# Machine-learning estimates for known or invented materials

Cr2Si5O16 in P2/c / ML-DFT-HSE06 / predicted smallest direct gap 3.10 eV